rhombohedral KPo₂CO₂ (R3̄m, No. 166) by ML-r2SCAN -> predicted band gap 0.00 eV
orthorhombic CaTi₄N₄ (Cmmm, No. 65) by ML-r2SCAN -> E_f -1.67 eV per atom
CdSe/Zn₀.₁₂₅Cd₀.₁₈₇₅Mg₀.₆₈₇₅Se heterostructure on a (001) InAs substrate by ML-HSE06 + spin-orbit coupling (remark: this method failed a lab check) -> CBO (Zn₀.₁₂₅Cd₀.₁₈₇₅Mg₀.₆₈₇₅Se − CdSe) 0.89 eV
CuGaAl2 (R-3m), (10-17) surface by ML-r2SCAN -> work function 4.26 eV